Cr<sub>0.05</sub>Ba<sub>0.95</sub>Au<sub>2</sub>S<sub>2</sub> (room temperature) — ML-estimated thermal conductivity: 0.0182 W/(cm K)
MgTi3Zn4O11 (room temperature) — ML-estimated static dielectric constant: 13.6
Ca<sub>0.96</sub>In<sub>0.04</sub>O (room temperature) — ML-estimated static dielectric constant: 14.4
TlCl<sub>3</sub> (room temperature) — ML-estimated band gap: 5.07 eV